Estimated by a model fitted to DFT

β-Ga2O3, first-neighbour pair formed by B on the Ga sublattice and Ti at a site normally held by Ga by estimated HSE06 (remark: shallow levels aren't counted) -> thermodynamic charge transition level (+1/0) from the valence band 3.54 eV
monoclinic HfO2, nearest-neighbor pair of a Sc_Hf substitution and I in place of one O atom by ML-HSE06 (remark: shallow levels aren't counted) -> transition level above valence band (0/-2) 5.29 eV